Estimated by a model fitted to DFT

Be on the Hf sublattice in the first coordination shell of the Sc_Hf substitutional defect in monoclinic HfO2 was studied in ML-predicted HSE06, where its binding energy of the pair in charge state -3 equals -0.24 eV.

Within surrogate HSE06, K on Al's site next to Sc on Al's site in wurtzite AlN (remark: shallow levels aren't counted) is found to have a -1/-2 transition level relative to the CBM (downward) of 3.62 eV.

Sn migration by the interstitial mechanism in ZnS [F-43m] (zinc-blende, charge +2) was studied in ML-estimated r2SCAN, where its rate-limiting migration barrier equals 0.99 eV.

A Cu interstitial beside P at a Ge site in diamond-cubic Ge [Fd-3m] was studied in ML-predicted HSE06 (remark: shallow levels aren't counted), where its depth of the +2/0 level below the CBM equals 0.22 eV.

Substitutional La on the Zn sublattice diffusing with a Zn vacancy with charge -1 in ZnO [P63mc] (wurtzite) was studied in ML-predicted HSE06, where its migration barrier equals 1.62 eV.

A complex of substitutional niobium on the aluminum sublattice and zinc on the aluminum site in α-Al2O3 was studied in ML-predicted HSE06, where its fixed-charge binding energy for Nb_Al(-1) + Zn_Al(-1) → Nb_Al–Zn_Al(-2) equals -0.25 eV.

The O_C-Be_i pair in cubic diamond (C) was studied in estimated HSE06 (remark: shallow levels aren't counted), where its E(+2/+1) − E_VBM equals 0.38 eV.

Within surrogate hybrid DFT (HSE06), vanadium (V, which isn't a vacancy) on Si's site next to vanadium (V, which isn't a vacancy) on Si's site in 4H-SiC [P63mc] is found to have an E$_{bind}$ (E$_F$ at the CBM, positive if bound) of -0.22 eV.

B at a site normally held by Zr adjacent to a single Co interstitial in HfZrO4 [Pc] (an ordered alloy) was studied in estimated HSE06, where its binding energy (positive if they attract) (B_Zr(0) + Co_i(+4) → B_Zr–Co_i(+4)) equals 2.11 eV.

Li on Zr's site next to interstitial Cl in ZrSiO4 [I41/amd] was studied in ML-estimated HSE06, where its reaction energy gain for Li_Zr(-3) + Cl_i(+1) → Li_Zr–Cl_i(-2) equals 2.63 eV.

Within ML-estimated HSE06, a nearest-neighbor pair of Na substituting for B and Al on the B site in h-BN is found to have a pair binding energy (Al_B(0) + Na_B(0) + h⁺ → Al_B–Na_B(+1)) of 1.43 eV.

F on N's site next to Lu on Ga's site in wurtzite GaN [P63mc] was studied in ML-HSE06, where its binding energy of the neutral pair equals 0.73 eV.

Within ML-HSE06, In on the La site next to a N atom at an interstitial site in A-type La2O3 is found to have a fixed-charge binding energy for In_La(-2) + N_i(-1) → In_La–N_i(-3) of 0.24 eV.

The Mo_Ga substitutional defect immediately neighbouring an interstitial Li atom in β-Ga2O3 was studied in ML-estimated HSE06, where its stabilization energy of the pair in Mo_Ga(0) + Li_i(+1) → Mo_Ga–Li_i(+1) equals 0.08 eV.

Within estimated HSE06, one Zr atom in place of a host Si atom with an extra Be atom between lattice sites as its nearest neighbour in beta-Si3N4 (remark: shallow levels aren't counted) is found to have a ε(-1/-2) referenced to the valence band edge of 4.93 eV.

Interstitial Ni in the +1 charge state in InP [F-43m] (zinc-blende) was studied in ML-predicted HSE06, where its energy barrier for diffusion (excluding formation) equals 0.6 eV.

Within surrogate HSE06, a nitrogen atom at an interstitial site beside a fluorine interstitial in bixbyite In2O3 [Ia-3] is found to have an energy gain upon F_i(-1) + N_i(+1) → F_i–N_i(0) of 0.84 eV.

A Ni atom occupying a Mg site paired with an extra, interstitial Na atom in rock-salt MgO was studied in ML-predicted HSE06, where its binding energy (positive if they attract) (Ni_Mg(+1) + Na_i(+1) → Ni_Mg–Na_i(+2)) equals -0.34 eV.

Within estimated HSE06, Be on Sc's site next to In on Sc's site in bixbyite Sc2O3 is found to have a binding energy (positive if they attract) (Be_Sc(-1) + In_Sc(-2) → Be_Sc–In_Sc(-3)) of 0.09 eV.

Within estimated r2SCAN, vacancy-assisted Bi on Nb sites (with V_Nb) in Nb (bcc) is found to have a migration barrier of 1.17 eV.

Within ML-estimated HSE06, the 1NN complex of a single Ti atom replacing Sn with substitutional F on the O site in rutile SnO2 (remark: shallow levels aren't counted) is found to have a (+2/+1) level measured from the valence band maximum of 0.06 eV.

Ge at a Cu site paired with Sb on the Cu site in cuprite Cu2O was studied in surrogate HSE06, where its binding energy (positive if they attract) (Fermi level at the valence band's top) equals -0.88 eV.

A complex of La on the O sublattice and the V_Al defect at nearest-neighbour separation in rhombohedral LaAlO3 [R-3c] was studied in estimated HSE06 (remark: shallow levels aren't counted), where its +4/+2 level, VBM-referenced equals 1.36 eV.

Within ML-estimated HSE06, Ge interstitial in the +4 charge state in GaP [F-43m] (zinc-blende) is found to have a migration barrier of 2.08 eV.